Rough figures, taken from calculations and perturbed at random

Calculations on the Sc_Al-V_Al pair in wurtzite AlN with approximate HSE06 (remark: Sc_Al–v_Al can rearrange into a lower defect; v_Al can rearrange into a lower defect) yield a defect-pair binding energy for Sc_Al(0) + v_Al(-1) → Sc_Al–v_Al(-1) of 0.29 eV. With approximate HSE06, we obtain for an extra N atom between lattice sites immediately neighbouring the N_i defect in wurtzite GaN an association energy for N_i(0) + N_i(0) → N_i–N_i(0) of 1.26 eV. With approximate HSE06, we obtain for one Mg atom in place of a host Si atom next to Al substituting for Si in 4H-SiC a binding energy (positive if they attract) (between neutral defects) of 0.35 eV. Calculations on Al substituting for Hf adjacent to Al at a site normally held by Hf in monoclinic HfO2 (P21/c) with approximate HSE06 yield a binding energy, neutral complex from neutral partners of 1.97 eV. Calculations on the Mg_Hf-Sr_Hf complex in HfZrO4 (Pc) (an ordered alloy) with approximate HSE06 yield a binding energy for E_F pinned at mid-gap of -0.44 eV. Calculations on Ga occupying one Si site adjacent to interstitial Na in alpha-quartz SiO2 (P3221) with approximate HSE06 yield a stabilization energy of the pair in Ga_Si(-1) + Na_i(+1) → Ga_Si–Na_i(0) of 1.24 eV.